compound; symmetry; case; method; formation energy E_f [eV]
ordered Mg0.2Zn0.8Zr; P4/mmm, #123; neutral Zr monovacancy, μ_Zr at the Zr-rich limit; ML-r²SCAN; 1.81